At the ML-r²SCAN level, amorphous Sn52Ga27In21 oxide (remark: a learned potential made the glass) shows a static dielectric constant ε0 of 14.3.